Surrogate-model predictions

At the surrogate r2SCAN+rVV10 level, F-43m GaSb(111)A on P63mc CdSe(0001)A shows an ideal work of separation (W_sep) of 0.91 J/m². According to surrogate r2SCAN+rVV10, an Au (100)/TaAs (101) stack has an ideal work of separation (W_sep) of 2.46 J/m². At the surrogate r2SCAN+rVV10 level, a Li (100)/Ta3B2 (111) stack shows an ideal work of separation (W_sep) of 2.42 J/m². According to surrogate r2SCAN+rVV10, a cubic C (111)/ZnTiO3 (0001) stack has an ideal work of separation (W_sep) of 0.72 J/m². According to surrogate r2SCAN+rVV10, Fm-3m Al(110) on Fm-3m Au(110) has an ideal work of separation (W_sep) of 3.18 J/m². At the surrogate r2SCAN+rVV10 level, a MnIr (110)/V2Se9 (110) stack (remark: this method failed a lab check: work of separation) shows an ideal work of separation (W_sep) of 2.37 J/m². According to surrogate r2SCAN+rVV10, a Mg (0001)/NbAs2 (001) stack has an ideal work of separation (W_sep) of 1.91 J/m². According to surrogate r2SCAN+rVV10, a LiTl (110)/Cr2O3 (01-12) stack (remark: this method failed a lab check: work of separation) has an ideal work of separation (W_sep) of 1.57 J/m². At the surrogate r2SCAN+rVV10 level, a ZnGeP2 (110)/CsBr (110) stack shows an ideal work of separation (W_sep) of 0.27 J/m². According to surrogate r2SCAN+rVV10, a Nb3Au (100)/CaZnF4 (001) stack (remark: this method failed a lab check: work of separation) has an ideal work of separation (W_sep) of 1.57 J/m². According to surrogate r2SCAN+rVV10, a HgF2 (111)/hexagonal MoTe2 (0001) stack has an ideal work of separation (W_sep) of 0.54 J/m². At the surrogate r2SCAN+rVV10 level, an Ir (100)/SrGa4O7 (100) stack (remark: this method failed a lab check: work of separation) shows an ideal work of separation (W_sep) of 2.39 J/m². According to surrogate r2SCAN+rVV10, a Ru4Si3 (001)/AlGaN2 (100) [wurtzite (11-20)] stack (remark: this method failed a lab check: work of separation) has an ideal work of separation (W_sep) of 2.3 J/m². According to surrogate r2SCAN+rVV10, the Sn (100)/C (111) (diamond type) interface (remark: this method failed its lab check) has a separation work of 0.48 J/m². According to surrogate r2SCAN+rVV10, C2/m Pt3Si(10-1) on P-3m1 Ta2C(01-11) has an ideal work of separation (W_sep) of 3.63 J/m². At the surrogate r2SCAN+rVV10 level, a LiO (11-20)/rhombohedral LaAlO3 (11-20) stack shows an ideal work of separation (W_sep) of 2.15 J/m². According to surrogate r2SCAN+rVV10, Re(0001) on V-ended V3Si(001) (A15 structure) (remark: this method has passed no lab check, and failed one on pairs that react) has a separation work of 4.87 J/m². At the surrogate r2SCAN+rVV10 level, I4/mmm HfH2(112) on I-42m Zr3GeO8(001) (remark: this method failed a lab check: work of separation) shows an ideal work of separation (W_sep) of 2.21 J/m². At the surrogate r2SCAN+rVV10 level, a TiSi2 (010) (Fddd)/ScAlN2 (100) [wurtzite (11-20)] stack (remark: this method failed a lab check: work of separation) shows an ideal work of separation (W_sep) of 1.95 J/m². At the surrogate r2SCAN+rVV10 level, a Zr (0001)/Y4C5 (010) stack shows an ideal work of separation (W_sep) of 3.55 J/m². According to surrogate r2SCAN+rVV10, Pt(111) on Cu2O(111) (cuprite structure) (remark: this method failed a lab check: a work of adhesion's change between two substrates) has a separation work of 2.32 J/m². At the surrogate r2SCAN+rVV10 level, a Sc3InN (100)/CsPbCl3 (100) stack (remark: this method failed a lab check: work of separation) shows an ideal work of separation (W_sep) of 1.4 J/m². According to surrogate r2SCAN+rVV10, a ZrC (100)/Gd3NbO7 (010) stack (remark: this method failed a lab check: work of separation) has an ideal work of separation (W_sep) of 0.99 J/m². At the surrogate r2SCAN+rVV10 level, an YB2 (11-20)/MgPd (111) stack shows an ideal work of separation (W_sep) of 2.76 J/m².